Estimates for ideal, clean interfaces

Formula & Method & Remark & W$_{sep}$ [J m⁻²] \\
\hline
film of Cr$_{3}$Si(110) (Pm$\bar{3}$n) on NbAu$_{2}$(10$\bar{1}$0) (P6/mmm) & ML-predicted r2SCAN+rVV10 & - & 5.27 \\
Sr(111) coating on C-terminated Ti$_{3}$AlC(001) & ML-predicted r2SCAN+rVV10 & this method has passed no lab check, and failed one on pairs that react & 1.44 \\
film of Pt(100) (Fm$\bar{3}$m) on Pb$_{2}$ZrTiO$_{6}$(110) (I4mm) [perovskite (100)] & ML-predicted r2SCAN+rVV10 & this method failed a lab check: work of separation & 1.58 \\
film of ZrS$_{2}$(0001) (P$\bar{3}$m1) on ZrCoBi(100) (F$\bar{4}$3m) & ML-predicted r2SCAN+rVV10 & - & 1.33 \\
film of Fe$_{3}$Si(111) (Fm$\bar{3}$m) on YPt$_{3}$(100) (Pm$\bar{3}$m) & ML-predicted r2SCAN+rVV10 & - & 4.64 \\
film of YRh$_{2}$(100) (Fd$\bar{3}$m) on PtIn$_{2}$(111) (Fm$\bar{3}$m) & ML-predicted r2SCAN+rVV10 & - & 2.68 \\
film of LaRu$_{2}$(100) (Fd$\bar{3}$m) on Bi$_{2}$Ir$_{2}$O$_{7}$(100) (Fd$\bar{3}$m) & ML-predicted r2SCAN+rVV10 & - & 4.38 \\
Zr(0001) coating on Ti-terminated Ti$_{2}$AlC(0001) & ML-predicted r2SCAN+rVV10 & this method has passed no lab check, and failed one on pairs that react & 4 \\
Ir(111) coating on Al-terminated Ti$_{2}$AlN(0001) & ML-predicted r2SCAN+rVV10 & this method has passed no lab check, and failed one on pairs that react & 4.81 \\
Hf(0001) coating on Sr-terminated SrSnO$_{3}$(010) & ML-predicted r2SCAN+rVV10 & this method failed a lab check: a work of adhesion's change between two substrates & 1.65 \\
film of IrSi(101) (Pnma) on ZnTe(110) (F$\bar{4}$3m) & ML-predicted r2SCAN+rVV10 & this method failed a lab check: work of separation & 1.05 \\
film of Hf$_{3}$AlN(021) (Cmcm) on ZrTe$_{3}$(001) (P2$_{1}$/m) & ML-predicted r2SCAN+rVV10 & - & 1.74 \\
film of Al(100) (Fm$\bar{3}$m) on Cu$_{2}$CdGeTe$_{4}$(001) (I$\bar{4}$2m) & ML-predicted r2SCAN+rVV10 & this method failed a lab check: work of separation & 0.99 \\
TiAl(101) coating on SrO(001) & ML-predicted r2SCAN+rVV10 & this method failed a lab check: a work of adhesion's change between two substrates & 1.06 \\
film of Ir$_{2}$P(111) (Fm$\bar{3}$m) on Ge(100) (Fd$\bar{3}$m) & ML-predicted r2SCAN+rVV10 & this method failed a lab check: work of separation & 2.93 \\
CuAu(101) coating on WSi$_{2}$(001) & ML-predicted r2SCAN+rVV10 & this method has passed no lab check, and failed one on pairs that react & 2.78 \\
film of RbSmSe$_{2}$(10$\bar{1}$4) (R$\bar{3}$m) on RbDyO$_{2}$(10$\bar{1}$4) (R$\bar{3}$m) & ML-predicted r2SCAN+rVV10 & - & 0.62 \\
film of Nb(100) (Im$\bar{3}$m) on NbAs(101) (I4$_{1}$md) & ML-predicted r2SCAN+rVV10 & - & 4.09 \\
film of Ca$_{2}$AsI(10$\bar{1}$4) (R$\bar{3}$m) on InGaSb$_{2}$(100) (P$\bar{4}$m2) [zincblende (110)] & ML-predicted r2SCAN+rVV10 & - & 0.6 \\
film of DyH$_{2}$(111) (Fm$\bar{3}$m) on ZrGe$_{2}$(001) (Cmcm) & ML-predicted r2SCAN+rVV10 & - & 1.7 \\
film of Sn(100) (I4$_{1}$/amd) on Pt$_{3}$Si(10$\bar{1}$) (C2/m) & ML-predicted r2SCAN+rVV10 & - & 2.12 \\
film of BiNbO$_{4}$(010) (Pnna) on OsP$_{2}$(010) (Pnnm) & ML-predicted r2SCAN+rVV10 & - & 0.87 \\
film of InAs(110) (F$\bar{4}$3m) on FeSe$_{2}$(010) (Pnnm) & ML-predicted r2SCAN+rVV10 & - & 0.63 \\
film of LiI(110) (Fm$\bar{3}$m) on ZnGa$_{2}$O$_{4}$(100) (Fd$\bar{3}$m) & ML-predicted r2SCAN+rVV10 & - & 1.08 \\
P41212 Ti5Si4(101) on F-43m InSb(110) & ML-predicted r2SCAN+rVV10 & this method failed a lab check: work of separation & 1.9 \\
film of Au(100) (Fm$\bar{3}$m) on BaI$_{2}$(101) (Pnma) & ML-predicted r2SCAN+rVV10 & this method failed a lab check: work of separation & 0.67 \\
film of ScGe(010) (Cmcm) on SrTa$_{2}$O$_{6}$(101) (Pnma) & ML-predicted r2SCAN+rVV10 & this method failed a lab check: work of separation & 0.92 \\
film of Hf$_{5}$Ge$_{3}$(10$\bar{1}$0) (P6$_{3}$/mcm) on TiIr$_{3}$(110) (Pm$\bar{3}$m) & ML-predicted r2SCAN+rVV10 & - & 5.65 \\
film of CuCl(100) (F$\bar{4}$3m) on CaZnF$_{4}$(001) (I4$_{1}$/a) & ML-predicted r2SCAN+rVV10 & - & 0.54 \\
Fm-3m Ag(100) on Pbcn V2C(110) & ML-predicted r2SCAN+rVV10 & - & 3.01 \\
I41/a CaMoO4(001) on Pca21 HfO2(100) & ML-predicted r2SCAN+rVV10 & - & 2.23 \\
Fd-3m ZrMo2(111) on Pnma SnSe(100) & ML-predicted r2SCAN+rVV10 & this method failed a lab check: work of separation & 2.97 \\